Estimated by a model fitted to DFT

With ML-estimated r2SCAN+rVV10, we obtain for C2/m NbAs2(20-1) on P4/mmm MnPt(110) a work of separation W_sep of 2.69 J/m2. With ML-estimated r2SCAN+rVV10, we obtain for rhombohedral BaTiO₃ (11-20) on top of ZnSnAs₂ (110) a work of separation W_sep of 1.04 J/m2. Calculations on P-421m BaS3(101) on R-3m Sr2NI(0001) with ML-estimated r2SCAN+rVV10 yield a work of separation W_sep of 0.31 J/m2. Calculations on ScB₂ (11-20) on top of Rb₂PtS₂ (001) with ML-estimated r2SCAN+rVV10 (remark: this method failed a lab check: work of separation) yield a work of separation W_sep of 0.49 J/m2. Calculations on Os(0001) on Mg-ended MgB2(0001) (aluminium diboride structure) with ML-estimated r2SCAN+rVV10 (remark: this method has passed no lab check, and failed one on pairs that react) yield a work of separation W_sep of 3.61 J/m2. With ML-estimated r2SCAN+rVV10, we obtain for Cr (110) on top of Si (100) (remark: this method failed a lab check: work of separation) a work of separation W_sep of 3.06 J/m2. Calculations on Ag (100) on top of WSi₂ (101) with ML-estimated r2SCAN+rVV10 yield a work of separation W_sep of 2.27 J/m2. Calculations on Fd-3m Pd13Te3(100) on Fd-3m Ge(100) with ML-estimated r2SCAN+rVV10 (remark: this method failed a lab check: work of separation) yield a work of separation W_sep of 2.59 J/m2.